Wherever a method is named below, the value is a machine-learned estimate of what it would give, not a calculation or measurement. Some random noise has been added.

Here the minimum segregation energy (interface minus semiconductor interior, at the most favourable site) for an extra Zn atom between lattice sites at the Si(111) face beneath a layer of Nb$_3$Ir (remark: an idealized interface) is given by surrogate r2SCAN as -1.68 eV.
The table lists the surrogate r2SCAN dopant segregation energy (best interface site relative to the semiconductor interior, negative if the interface is preferred) for Mg occupying one Si site located at the SiGe(001)/Y boundary (remark: an idealized interface) as -2.0 eV.
Next is the S_Si substitutional defect at the Si(111) face beneath a layer of ZrGe (remark: an idealized interface), where surrogate r2SCAN puts the interface segregation energy (lowest-energy interface site minus semiconductor bulk site) at about -2.6 eV.
The predicted interface segregation energy (referenced to the dopant inside the semiconductor, negative if the best interface site attracts it) for interstitial F placed at the Tl-on-Ge(110) interface (remark: an idealized interface), using surrogate r2SCAN, is -1.5 eV.
Density functional theory with surrogate r2SCAN puts the segregation energy (best interface site versus semiconductor bulk, negative values favour pile-up) for N at an interstitial site at the buried interface of CuGa$_2$-covered Ge(111) (remark: an idealized interface) at -2.13 eV.
Surrogate r2SCAN predicts the dopant segregation energy for the Zn_i defect at the interface of Si(110) with an overlayer of Mo$_3$Ge (remark: an idealized interface) to be about -1.6 eV.
According to surrogate r2SCAN, the interfacial segregation energy for one Ti atom in an interstitial position at an interface site in the Mo$_3$Si (A15)/Si(111) stack (remark: an idealized interface) equals about -1.7 eV.
Question: For substitutional Se at the Si(001) face beneath a layer of Ti (hcp) (remark: an idealized interface), what is the segregation energy (best interface site versus semiconductor bulk, negative values favour pile-up) in surrogate r2SCAN? Answer: about -2.4 eV.
System: As occupying one Si site at the boundary between SiGe(110) and a film of Pd (remark: an idealized interface); functional: surrogate r2SCAN; segregation energy (best interface site versus semiconductor bulk, negative values favour pile-up): -1.11 eV.
For one B atom in an interstitial position at the interface of Ni$_3$Sn$_4$ on Si(001) (remark: an idealized interface), the surrogate r2SCAN interface segregation energy (lowest-energy interface site minus semiconductor bulk site) is -2.80 eV.
For an interstitial S atom where GdSi meets SiGe(110) (remark: an idealized interface), the best-site segregation energy at the surrogate r2SCAN level of theory is -6.6 eV.
